Please note that all values here are machine-learned estimates of the indicated method's results, not actual calculations or measurements. Some random noise has been added.

We report the ML-r2SCAN best-site segregation energy (interface minus semiconductor interior) for one Cl atom in an interstitial position at the interface of Ge(111) with an overlayer of TiAl3 (remark: an idealized interface) as about -2.1 eV.
ML-r2SCAN+rVV10 predicts the relaxed work of separation (cost per unit area of detaching the film, with the impurity on the more favourable face) for the Cu(001)/W5Si3-type W5Si3(101) stack with 9.7 atoms/nm² of Zr between the layers (remark: this method has passed no lab check, and failed one on pairs that react) to be 3.9 J/m2.
The ML-HSE06 number for the defect-pair binding energy of an extra Ag atom between lattice sites and the Al monovacancy in adjacent positions in the Al2O3 (R-3c) lattice (remark: all defects neutral) is 10.8 eV.
At the ML-HSE06 level, the pairwise binding energy for a complex of P at a site normally held by O and substitutional H on the O site at nearest-neighbour separation in monoclinic HfO2 (remark: all defects neutral) is 0.2 eV.
What does ML-r2SCAN give for the separation energy per unit area (after relaxation, impurity kept on the side that minimizes the energy) of NbN(110) (rock salt structure) coated with W(110), with 0.83 ML of H at the boundary (remark: not checked against measurements)? about 2.43 J/m².
According to ML-r2SCAN, the best-site segregation energy for the Ir2Si/SiGe(110) heterointerface hosting Cu at an interstitial site (remark: an idealized interface) equals -1.6 eV.
For the segregation energy (energy change on moving the dopant from inside the semiconductor to its most stable interface site) for an interstitial O atom at the interface of Si(110) with an overlayer of Ir (remark: an idealized interface), the ML-r2SCAN value is -0.77 eV.
Within the ML-HSE06 approximation, the binding energy for Hf occupying one Si site as a nearest neighbour of the B_Ge substitutional defect in SiGe (remark: all defects neutral) takes the value 0.72 eV.
Next is a single C3V defect in silicon with one Pt atom in an interstitial position attached (remark: all defects neutral), where ML-HSE06 puts the binding energy of the added interstitial at about 3.3 eV.
The table lists the ML-r2SCAN impurity-modified work of separation for an overlayer of Cu(111) on baddeleyite-type HfO2(-111) with 1.0e15 atoms/cm² of O at the buried interface (remark: not checked against measurements) as about 1.0 J/m2.
The ML-HSE06 value of the binding energy (neutral pair relative to its separate neutral parts, positive if bound) for the nearest-neighbour configuration of Br at a site normally held by As and a single Ga vacancy in GaAs (F-43m) is 2.95 eV.
With the ML-r2SCAN functional, the relaxed film-substrate work of separation for Ru(0001) deposited over a sheet density of 3.4e14 O atoms per cm² on β-silicon nitride-type Si3N4(10-10) (remark: not checked against measurements) works out to about 1.1 J/m2.
In this work, the film-substrate work of separation (including relaxation, with the impurity remaining on the surface where it is more stable) for the Au(111)/YOF(0001) (rhombohedral oxyfluoride structure) interface after the addition of an amount of F equivalent to 0.14 ML (remark: not checked against measurements) at the ML-r2SCAN level is 0.2 J/m².
The ML-r2SCAN result for the minimum segregation energy (interface minus semiconductor interior, at the most favourable site) of an extra F atom between lattice sites at the interface that Ge(110) forms with VSi2 (remark: an idealized interface) is -1.06 eV.
Method: ML-HSE06; property: pair binding energy (neutral charge states, negative if unbound); structure: interstitial Hf and Cl substituting for O in adjacent positions in the Sc2O3 (Ia-3) lattice; value: -0.75 eV.
For the nearest-neighbour configuration of Ca at a site normally held by In and a single O interstitial in InGaAs2 (P-4m2), the complex binding energy (sum of the two neutral formation energies minus that of the neutral pair) expected from ML-HSE06 is 0.9 eV.
